Surrogate-model predictions

{"formula": "Fm-3m DyH2(111) on P3121 Te(10-10)", "xc": "ML-r2SCAN+rVV10", "remark": "this method failed a lab check: work of separation", "W_sep [J m-2]": 1.2}
{"formula": "hexagonal TiSe(101̄0) covered by cubic LaH₂(110)", "xc": "ML-r2SCAN+rVV10", "W_sep [J m-2]": 1}
{"formula": "film of Ti(0001) on monoclinic tungsten trioxide-structured WO₃(010)", "xc": "ML-r2SCAN+rVV10", "remark": "this method failed a lab check: a work of adhesion's change between two substrates", "W_sep [J m-2]": 3.9}
{"formula": "film of Zr(0001) on matlockite-structured LaOCl(001)", "xc": "ML-r2SCAN+rVV10", "remark": "this method failed a lab check: a work of adhesion's change between two substrates", "W_sep [J m-2]": 0.9}
{"formula": "β-Ta₂N(0001) covered by rhombohedral Bi(011̄2)", "xc": "ML-r2SCAN+rVV10", "W_sep [J m-2]": 2.9}
{"formula": "cubic BP(110) covered by rhombohedral perovskite LaCuO₃(112̄0)", "xc": "ML-r2SCAN+rVV10", "remark": "this method failed a lab check: work of separation", "W_sep [J m-2]": 3}
{"formula": "R3m NiS(11-20) on I-42d ZnSiAs2(110)", "xc": "ML-r2SCAN+rVV10", "remark": "this method failed a lab check: work of separation", "W_sep [J m-2]": 1.1}
{"formula": "hexagonal BN(0001) covered by rhombohedral AgScO₂(0001)", "xc": "ML-r2SCAN+rVV10", "W_sep [J m-2]": 0.6}
{"formula": "full-Heusler Co₂FeAl(111) covered by rutile-type IrO₂(101)", "xc": "ML-r2SCAN+rVV10", "W_sep [J m-2]": 3.7}
{"formula": "hcp Er(0001) covered by CsCl-type VTc(111)", "xc": "ML-r2SCAN+rVV10", "W_sep [J m-2]": 4}
{"formula": "Fm-3m Cu(100) on Pm-3m TbHg(110)", "xc": "ML-r2SCAN+rVV10", "W_sep [J m-2]": 2.7}
{"formula": "antifluorite Na₂Te(111) covered by hexagonal TaB₂(0001)", "xc": "ML-r2SCAN+rVV10", "remark": "this method failed a lab check: work of separation", "W_sep [J m-2]": 0.8}
{"formula": "orthorhombic FeSe₂(001) covered by hexagonal Zr(101̄1)", "xc": "ML-r2SCAN+rVV10", "remark": "this method failed a lab check: work of separation", "W_sep [J m-2]": 3.5}
{"formula": "L12 TmIn₃(110) covered by rutile-type IrO₂(110)", "xc": "ML-r2SCAN+rVV10", "W_sep [J m-2]": 3.6}
{"formula": "defect chalcopyrite ZnIn₂Se₄(100) covered by cubic PbTiO₃(100)", "xc": "ML-r2SCAN+rVV10", "W_sep [J m-2]": 0.3}
{"formula": "ferroelectric orthorhombic HfO₂(210) covered by columbite-type CaNb₂O₆(100)", "xc": "ML-r2SCAN+rVV10", "W_sep [J m-2]": 1.8}